ML-r²SCAN gives cubic InPtRuTa in No. 216 a largest sphere-integrated spin magnetisation of 0.55 μB.
ML-r²SCAN predicts that cubic Al13Cr4Si4 in No. 216 has a largest sphere-integrated spin magnetisation of 0.82 μB.